Surrogate-model predictions for real and hypothetical materials (not first-principles results)

Q: What does ML-r2SCAN+rVV10 with HSE06 band edges give for the ε-GaSe(0001)/MnTiO3(0001) heterojunction, coincidence cell 2?
A: The valence band offset ΔEv (positive if lower in the substrate) is -0.18 eV.

Task: estimate the ML-DFT (r2SCAN) result for a stack with a mixed oxide of cerium (75%) and gallium (25%) between amorphous SiO2 and amorphous HfO2 (remark: a learned potential made the glass; this method failed a lab check; the HfO2 is largely crystalline).
Answer: shift in threshold voltage -0.407 V

Q: What does ML-DFT (r2SCAN) give for BiCdO(SeO4) (P21/c)?
A: The static k value is 14.7.

Q: What does ML-DFT (r2SCAN) give for the (112) facet of Dy-Th-Pd compound DyTh3Pd12 (P4/mmm)?
A: The vacuum work function is 3.87 eV.

Task: estimate the ML-DFT (r2SCAN) result for the (211) surface of Pb15AsS16 (Im-3m).
Answer: E_surf 0.25 J/m^2

Task: estimate the ML-DFT (r2SCAN) result for amorphous Al2O3/Ta2O5-doped SiO2 (9.4 mol% Al2O3 and 7.6 mol% Ta2O5) (remark: a learned potential made the glass).
Answer: estimated E_gap (incl. tail states) 3.93 eV

Q: What does ML-r2SCAN+rVV10 give for ML WSi2N4 contacted by In(001)?
A: The unrelaxed interfacial cleavage energy is 0.31 J/m^2.

Task: estimate the ML-r2SCAN on a learned potential's paths result for Ni migration by the vacancy mechanism in LaSc2Ni9 (R-3m) (path: the easiest).
Answer: Em 1.22 eV

Task: estimate the ML-r2SCAN+rVV10 result for amorphous Nb0.66Si0.34O1.34N0.66 (remark: a learned potential made the glass).
Answer: modulus of elasticity in tension 109 GPa

Q: What does ML-r2SCAN+rVV10 give for C7H5O2I (P21)?
A: The rigidity modulus is 5.8 GPa.

Q: What does ML-DFT-LDA give for the (101) facet of barium nitride Ba5N2 (C2/c)?
A: The vacuum work function is 2.43 eV.

Task: estimate the ML-r2SCAN+rVV10 result for amorphous HfO2-Al2O3-SiO2-TiO2 (18.6 mol% SiO2, 16.3 mol% Al2O3 and 3.5 mol% TiO2, balance HfO2) (remark: a learned potential made the glass).
Answer: formation energy per atom -3.44 eV atom⁻¹